Neural-network predictions for known or invented materials (not calculations).

* MgBeTe2 (Pmc21), Mg migration by the interstitial mechanism, charge: 2, path: the easiest: ML-r²SCAN+rVV10 on a learned potential's paths migration barrier E$_m$ 0.37 eV
* Mg$_2$Al$_7$ (11-20) surface (R-3m, #166): ML-LDA work function 4.14 eV
* orthorhombic PtSi(101)/hexagonal MoTe$_2$(0001) junction, coincidence cell 2: ML-r²SCAN+rVV10 (remark: this method failed a lab check) work of separation W$_{sep}$ 0.75 J m⁻²
* CaSn(BO3)2 (R-3), Ir on Ca's site: ML-DD-RSH-CAM (remark: further charges may be stable) (+1/0) charge transition level above the VBM 4.44 eV
* Ni3Au13Cu2 (P31m): ML-r²SCAN shear modulus G 26.0 GPa
* LaTaO$_4$/single-layer MoS$_2$ insulator-semiconductor interface: ML-r²SCAN with hybrid band edges (remark: a learned potential made the glass; this method failed a lab check) ΔE$_c$ (insulator relative to the semiconductor) 2.74 eV
* CdIn$_2$O$_4$ (Cm, #8): ML-r²SCAN m$_h$* 3.3 m0
* Ba$_4$TaNbW$_2$O$_{12}$ (Fm-3m, #225): ML-r²SCAN+U (remark: without LO-TO splitting) highest-frequency Γ mode without LO–TO splitting 773 cm-1
* La2Zr6Cr2Ga13Ni (Pm): ML-r²SCAN shear modulus G 65 GPa
* interface of Ca$_{0.5}$Pb$_{0.5}$HfO$_3$ with SrZr$_{0.75}$Hf$_{0.25}$O$_3$ on a (001) BaSn$_{0.5}$Ge$_{0.5}$O$_3$ substrate: an ML model of a dielectric-dependent hybrid + spin-orbit coupling (remark: this method failed a lab check) valence band offset E$_v$(first layer) − E$_v$(second layer) 1.52 eV
* Mg$_{14}$CoMnO$_{16}$ (P4/mmm, #123), neutral Mg vacancy defect, Mg-rich limit: ML-r²SCAN+U E$_{form}$ 4.35 eV
* Ag$_5$Ge$_8$ (1 1 0) surface (I-43m, #217): ML-r²SCAN r2SCAN-calculated adsorption energy E$_{ads}$ for OOH 3.27 eV
* Ca2Y2O5 (P-3): ML-r²SCANh ε$_{inf}$ 3.51
* amorphous Ni71B14O8H7 at 2.172 g/cm³: ML-r²SCAN (remark: a learned potential made the glass) static dielectric constant ε$_0$ 15.0
* monoclinic TaAs$_2$(20-1) contact to orthorhombic Sr$_2$Sn(001): ML-r²SCAN+rVV10 with HSE06 band edges (remark: this method failed a lab check) φ$_{Bn}$ 0.47 eV
* Au(111)/Al-terminated Nb$_2$AlC(0001) interface: ML-r²SCAN+rVV10 (remark: this method failed a lab check) work of separation W$_{sep}$ 3.28 J m⁻²